Machine-learning estimates, not calculations

We ran ML-r2SCAN+rVV10 on a TaSi2(0001)/rhombohedral Ga2O3(01-12) junction (remark: this method failed a lab check: work of separation) and found that its work of separation is 1.98 J/m^2.
We ran ML-r2SCAN+rVV10 on Pm-3m Ba3SnO(100) on I41/a ZrGeO4(001) (remark: this method failed a lab check: work of separation) and found that its work of separation is 1.59 J/m^2.
We ran ML-r2SCAN+rVV10 on a hexagonal Co(0001)/AgScO2(01-12) junction (remark: this method failed a lab check: work of separation) and found that its work of separation is 1.55 J/m^2.
We ran ML-r2SCAN+rVV10 on Fm-3m ZrC(100) on Fm-3m Ni(100) and found that its work of separation is 3.14 J/m^2.
When a Mo2N(001)/RbF(100) junction is calculated with ML-r2SCAN+rVV10 (remark: this method failed a lab check: work of separation), the work of separation is 0.6 J/m^2.
We ran ML-r2SCAN+rVV10 on an YTaO4(001)/Cs2PbCl6(100) junction and found that its work of separation is 0.37 J/m^2.
When an InP(110)/Rb2Te(110) junction is calculated with ML-r2SCAN+rVV10, the work of separation is 0.52 J/m^2.
When a Ti2GaN(0001)/Ba2MgWO6(111) junction is calculated with ML-r2SCAN+rVV10 (remark: this method failed a lab check: work of separation), the work of separation is 1.91 J/m^2.
When the MoO2(−101)/Au(111) interface is calculated with ML-r2SCAN+rVV10 (remark: this method has passed no lab check, and failed one on pairs that react), the work of separation is 0.58 J/m^2.
When a MnIr(110)/cubic ZnS(110) junction is calculated with ML-r2SCAN+rVV10 (remark: this method failed a lab check: work of separation), the work of separation is 1.83 J/m^2.
When an YPtSb(100)/CaTe(100) junction is calculated with ML-r2SCAN+rVV10, the work of separation is 1.39 J/m^2.
We ran ML-r2SCAN+rVV10 on a Ti(0001)/KTbS2(10-14) junction (remark: this method failed a lab check: work of separation) and found that its work of separation is 2.01 J/m^2.
When P63/mmc Nd(0001) on F-43m ZnS(110) is calculated with ML-r2SCAN+rVV10 (remark: this method failed a lab check: work of separation), the work of separation is 1.71 J/m^2.
We ran ML-r2SCAN+rVV10 on Cmcm VB(010) on P6/mmm LaGa2(10-12) and found that its work of separation is 3.23 J/m^2.
When a TiB2(0001)/CaPtF6(01-12) junction is calculated with ML-r2SCAN+rVV10 (remark: this method failed a lab check: work of separation), the work of separation is 6.44 J/m^2.
When Al(111) on Sc-ended ScB2(11−21) (aluminium diboride structure) is calculated with ML-r2SCAN+rVV10 (remark: this method has passed no lab check, and failed one on pairs that react), the work of separation is 1.97 J/m^2.
When a HoTl(110)/PrPt2(111) junction is calculated with ML-r2SCAN+rVV10, the work of separation is 2.8 J/m^2.
When a TmAu(110)/Mo5Si3(101) junction is calculated with ML-r2SCAN+rVV10, the work of separation is 3.07 J/m^2.
When a TaO2(100)/NbP(101) junction is calculated with ML-r2SCAN+rVV10, the work of separation is 1.45 J/m^2.
When a Ti2InN(0001)/TmTl(110) junction is calculated with ML-r2SCAN+rVV10, the work of separation is 3.02 J/m^2.
We ran ML-r2SCAN+rVV10 on a LaMg(100)/bcc W(111) junction and found that its work of separation is 3.23 J/m^2.
When the Ta2O5(110)/Zn(0001) interface is calculated with ML-r2SCAN+rVV10 (remark: this method failed a lab check: a work of adhesion's change between two substrates), the work of separation is 0.69 J/m^2.
When a LaMg3(111)/ScPtSb(110) junction is calculated with ML-r2SCAN+rVV10 (remark: this method failed a lab check: work of separation), the work of separation is 2.13 J/m^2.
When Ima2 Sr2In2O5(100) on I-4 InPS4(100) is calculated with ML-r2SCAN+rVV10, the work of separation is 1.25 J/m^2.